Estimates, from a fitted model

Table. ML-estimated c lattice parameter [Å].
Al3AuNd (#139) is 11.2
Sr0.94Mn0.729Fe0.081Te1.17O6 (#149) is 7.2
ScCsH4 (#189) is 6.7
MoFe11Nd (#139) is 5.7
Ba2CuCl2O2 (#139) is 17.5
LiNdCu2P2 (P-3m1) is 6.8
Ti2BCl2 (#164) is 12.1
Na4As2Hg (#166) is 27.3
V3BO9 (#148) is 6.5
BaCu0.6In1.4P2 (#139) is 17.8
MoSe (#194) is 6.8
RbTiF6 (R-3) is 9.7
Lu0.7Nd0.3VO4 (#141) is 6.4
Fe2Ni2Ce (#139) is 8.8
Ru2MnSr3O9 (#194) is 12.5
AgPtLa (#189) is 4.26
Ni2ErSb2Se2O4 (#139) is 18.3
MgSr3Sb2O9 (#194) is 12.2
Ba0.75Ca0.25TiO3 (P4mm) is 5.8
ZrZn12 (I4/mmm) is 6.6
Cr3LiGe (#113) is 5.4
Mo2Ta2Na2Mg6O17 (#194) is 13.5
Hg(Sb2Rh3)2 (P-6m2) is 4.47
ordered InSb0.75As0.25 (#121) is 11.8
Hf4.42Fe0.58P (#124) is 5.2
Ir9Ca2B6 (#167) is 5.6
BeNa4P2 (#166) is 25.3
CoMn2Ba4O9 (#150) is 11.8
Cu2Zn0.63Fe0.37SnS4 (#121) is 11.6
Ti5Fe0.34Sb2.66 (#140) is 5.2
CaAlInO4 (R-3m) is 22.2
Mn0.38Pb0.43Bi2.19O0.4Te3.6 (R-3m) is 40.5